Learned estimates of DFT results for real and hypothetical materials

Compound  Space group  System  Functional  Remark  Result
a-SiAlYTiON (22.9 at.% Si, 12.7 at.% Al, 2.4 at.% Y, 1.6 at.% Ti, 38.1 at.% O and 22.4 at.% N)  -  -  ML-DFT (r2SCAN)  a learned potential made the glass  ΔE_form -2.28 eV/atom
cubic BaF2 (111)/olivine-type BeAl2O4 (101)  -  -  ML-r2SCAN+rVV10 with HSE06 band edges  -  band offset VBM(film) − VBM(substrate) -1.94 eV
Nb5Ge  Cmmm, #65  -  ML-hybrid DFT (HSE06)  -  estimated electronic band gap 0.00 eV
amorphous Al13Sb2S73Ge12  -  -  ML-r2SCAN+D3  a learned potential made the glass  ΔE_form -0.36 eV/atom
InNb5  Cmmm, #65  -  ML-DFT (r2SCAN)  -  E_form -0.04 eV/atom
monolayer MoSe2 on Bi(01-12)  -  -  ML-r2SCAN+rVV10 with HSE06 band edges  this method failed a lab check  Schottky barrier to the conduction band 0.55 eV
monolayer WSSe (S side down) on Tl(0001)  -  -  ML-r2SCAN+rVV10  -  unrelaxed work of separation W_sep 0.45 J m⁻²
HoCaSrKO6  R-3m, #166  -  ML-DFT (r2SCAN)  -  optical dielectric constant 3.25
CoNiY2  Pmmm, #47  -  ML-DFT (r2SCAN)  -  estimated electronic band gap 0.00 eV
CdS0.0625Se0.3125Te0.625–MgTe0.375S0.625 heterointerface, (001) orientation, at the in-plane lattice constant of CdTe  -  -  ML-HSE06 + spin-orbit coupling  this method failed a lab check  band offset CBM(second layer) − CBM(first layer) 0.96 eV
amorphous indium germanium oxide (Ge/(In+Ge) = 0.35)  -  -  ML-r2SCAN+rVV10  a learned potential made the glass  E 97 GPa
tetragonal ZrO2 (100)/fcc Cu (100), lattice match 2  -  -  ML-r2SCAN+rVV10  this method failed a lab check  work of separation 1.38 J m⁻²
Re2La2O7  Fd-3m, #227  O diffusion via vacancies, ion charge: -2, path: the easiest  ML-r2SCAN on a learned potential's paths  -  diffusion energy barrier 1.12 eV
Nb4Ta4SnO21  P2/c, #13  -  ML-DFT (r2SCAN)  -  ε∞ (r2SCAN) 5.44
Zn3RuY3  C2/m, #12  v_Ru⁰, Ru-rich chemical potentials  ML-DFT (r2SCAN)  -  defect formation energy 1.30 eV
CaCd/a-SiO2 gate stack  -  -  ML-DFT (r2SCAN)  a learned potential made the glass; this method failed a lab check  metal gate effective work function 3.05 eV